Machine-learning estimates, not calculations

[surrogate r2SCAN+rVV10] ZrTe(10-10) [P-6m2]/Sr₃BiN(100) [Pm-3m] interface (remark: this method failed a lab check: work of separation): ideal work of separation (W_sep) = 0.9 J m-2
[surrogate r2SCAN+rVV10] RuAl(110) on ZrSi2(001) (C49 structure) (remark: this method has passed no lab check, and failed one on pairs that react): separation work = 3.7 J m-2